Surrogate-model predictions

monoclinic ordered Hf$_{0.5}$Zr$_{0.5}$O$_2$ [Pc], Mn$_\text{i}$ diffusion, ordered ferroelectric, charge state +1
functional: ML-r²SCAN
migration barrier: 2.01 eV

diamond cubic Si, complex of a substitutional sodium atom and interstitial oxygen
functional: ML-HSE06
remark: shallow levels aren't counted
transition level above valence band (+1/0): 0.41 eV

bixbyite Sc$_2$O$_3$, complex of a boron-on-scandium substitution and a zirconium-on-scandium substitution
functional: ML-estimated HSE06
remark: shallow levels aren't counted
transition level above valence band (+3/+2): 0.07 eV

hexagonal BeO [P6$_3$mc], diffusion of oxygen-site iodine via oxygen vacancies, wurtzite, charge state +3
functional: surrogate r²SCAN
migration barrier: 3.84 eV